PtPbAs (100) [Pbca, no. 61] by ML-r2SCAN+rVV10 => work function 4.4 eV